{"formula": "Ge7W8ReO32", "sg": "C2", "xc": "ML-r2SCAN meta-GGA", "largest local moment [Bohr magnetons]": 1.25}